formula & space group & case & functional & remark & result \\
\hline
HfAg & Cmcm & (010) surface & ML-r2SCAN & - & WF 4.26 eV \\
LiHoCdP2 & P-3m1 & - & ML-r2SCAN & without LO-TO splitting & top zone-centre optical mode 371 cm⁻¹ \\